Estimated by a model fitted to DFT

Q: What does ML-predicted HSE06 give for vacancy-mediated Lu diffusion on the C sublattice in hexagonal silicon carbide (space group P6_3mc) (4H, q = +3)?
A: The migration barrier is 5.25 eV.